1. BL Sc2AsTe2: ML-r2SCAN+rVV10 (remark: this method failed a lab check) work of adhesion (W_ad) 0.350 J/m2